Rough figures, taken from calculations and perturbed at random

| compound | space group | case | functional | remark | result |
|---|---|---|---|---|---|
| wurtzite AlN | - | Ge_Al-V_Al complex | approximate HSE06 | v_Al can rearrange into a lower defect | binding energy associated with Ge_Al(+1) + v_Al(-2) → Ge_Al–v_Al(-1) 1.02 eV |
| ZrO2 | P42/nmc | migration of interstitial chlorine, tetragonal, charge +1 | approximate r2SCAN | r2SCAN's barrier changed by -1.27 eV from the smaller supercell to the larger, so it may not be converged in the cell's size; With this defect the whole of the smaller supercell can distort from the tetragonal structure, and fall in r2SCAN by 1.2 eV | diffusion barrier (within the (0 0 1) plane) 1.33 eV |
| zircon (ZrSiO4) | - | La_Zr-N_O pair | approximate HSE06 | - | complex binding energy for total charge -2 -0.5 eV |
| 4H-SiC | - | Sc substituting for Si next to an O atom at an interstitial site | approximate HSE06 | - | transition level for +1/0 relative to the VBM 0.41 eV |
| LaAlO3 | - | W interstitial, q = +2, rhombohedral, unpaired electrons: 2 | approximate r2SCAN | If the spin changes on the way, to 0 unpaired electrons, the barrier in r2SCAN could be as low as 1.05 eV, or lower if opposite spins part; If the spin changes on the way, to 0 unpaired electrons, the barrier in HSE06 could be as low as 1.02 eV, or lower if opposite spins part | migration enthalpy (along [1 2 -1]) 1.37 eV |
| theta-Al2O3 | C2/m | Mg in place of one Al atom | approximate HSE06 | - | ε(0/-1) referenced to the valence band edge 0.6 eV |
| wurtzite BeO | P63mc | nearest-neighbor pair of a H interstitial and a vacant Be site | approximate HSE06 | - | 0/-1 level, VBM-referenced 0.89 eV |
| HfZrO4 | Pc | Sc_Hf-Ta_Hf complex, an ordered alloy | approximate HSE06 | - | fixed-charge binding energy for Sc_Hf(0) + Ta_Hf(+1) → Sc_Hf–Ta_Hf(+1) 0.1 eV |
| cuprite Cu2O | - | Mo interstitial in the +2 charge state | approximate r2SCAN | The search reached its limit of time before it had tried every likely hop, so a lower path is likelier than usual | migration energy (in all three dimensions) 1.17 eV |
| GaP | - | mobile interstitial Au carrying total charge -1, zinc-blende | approximate r2SCAN | - | kinetic barrier to long-range diffusion (in all three dimensions) 1.04 eV |
| zinc-blende ZnTe | - | H(i) with charge -1 | approximate HSE06 | - | activation energy for migration (in all three dimensions) 1.07 eV |
| WS2 | P63/mmc | mobile interstitial Co with charge +1, bulk 2H, unpaired electrons: 2 | approximate r2SCAN | - | long-range migration barrier (within the (0 0 1) plane) 0.47 eV |